Estimates for ideal, clean interfaces

Pmmn Cu3Al(001) on P42/mbc SeO2(100) by ML-r2SCAN+rVV10 (remark: this method failed a lab check: work of separation) => work of separation 0.8 J/m²
VTc(111) (Pm3̄m)/GaSb(110) (F4̄3m) interface by ML-r2SCAN+rVV10 (remark: this method failed a lab check: work of separation) => work of separation 3.1 J/m²
RuAl(110) (Pm3̄m)/LaS(100) (Fm3̄m) interface by ML-r2SCAN+rVV10 => work of separation 2.3 J/m²
Pt₂Si₃(0001) (P6₃/mmc)/BAs(111)A (F4̄3m) interface by ML-r2SCAN+rVV10 (remark: this method failed a lab check: work of separation) => work of separation 2.6 J/m²
ZrSiS(001) (P4/nmm)/BaPbO₃(001) (Imma) interface by ML-r2SCAN+rVV10 (remark: this method failed a lab check: work of separation) => work of separation 1.5 J/m²
CaZrO₃(001)–Ag(001) interface by ML-r2SCAN+rVV10 (remark: this method failed a lab check: a work of adhesion's change between two substrates) => work of separation 0.8 J/m²
CoAl(110) (Pm3̄m)/NdRhO₃(001) (Pnma) interface by ML-r2SCAN+rVV10 (remark: this method failed a lab check: work of separation) => work of separation 3 J/m²
Ba₂OTe(001) (P4/nmm)/TlAlF₄(001) (P4/mmm) interface by ML-r2SCAN+rVV10 => work of separation 0.3 J/m²
HoTl(100) (Pm3̄m)/In(110) (I4/mmm) interface by ML-r2SCAN+rVV10 => work of separation 2.1 J/m²
Pm-3n W(110) on Pm-3m ZrIr3(111) by ML-r2SCAN+rVV10 => work of separation 5.4 J/m²
Cd(0001) on RuB2(110) (ruthenium diboride structure) by ML-r2SCAN+rVV10 (remark: this method has passed no lab check, and failed one on pairs that react) => work of separation 1.9 J/m²
TiRe(100) (Pm3̄m)/YCu₅(101̄0) (P6/mmm) interface by ML-r2SCAN+rVV10 => work of separation 4 J/m²
BeSe(110) (F4̄3m)/HfO₂(001) (P4₂/nmc) interface by ML-r2SCAN+rVV10 => work of separation 1.4 J/m²
LaRh(001) (Cmcm)/LaZn(110) (Pm3̄m) interface by ML-r2SCAN+rVV10 => work of separation 2 J/m²
NdPdBi(110) (F4̄3m)/SrS₂(112) (I4/mcm) interface by ML-r2SCAN+rVV10 => work of separation 1.3 J/m²
Pm-3m LaZn(110) on Cm AlGa3N4(010) [wurtzite (11-20)] by ML-r2SCAN+rVV10 (remark: this method failed a lab check: work of separation) => work of separation 1.9 J/m²
Os(0001) on KMgF3(110) (cubic perovskite structure) by ML-r2SCAN+rVV10 (remark: this method failed a lab check: a work of adhesion's change between two substrates) => work of separation 0.6 J/m²
Y₂C(0001) (R3̄m)/Ag₃Sn(021) (Pmmn) interface by ML-r2SCAN+rVV10 => work of separation 2.3 J/m²
Pm-3n Nb3Sn(110) on Pm-3m Ba3SnO(110) by ML-r2SCAN+rVV10 => work of separation 1.6 J/m²
Pt₂B(101̄0) (P6₃/mmc)/WN(0001) (P6̄m2) interface by ML-r2SCAN+rVV10 => work of separation 5.4 J/m²
TiTe₂(0001) (P3̄m1)/Pb₃O₄(100) (Pbam) interface by ML-r2SCAN+rVV10 (remark: this method failed a lab check: work of separation) => work of separation 0.3 J/m²
Fddd TiSi2(111) on Cmcm ScGe2(010) by ML-r2SCAN+rVV10 => work of separation 2.3 J/m²
Fd-3m SrPd2(110) on I4/m Ga2Te5(101) by ML-r2SCAN+rVV10 (remark: this method failed a lab check: work of separation) => work of separation 2 J/m²
I-42m Cu2ZnSiTe4(001) on I4/mmm K2HgO2(001) by ML-r2SCAN+rVV10 => work of separation 0.2 J/m²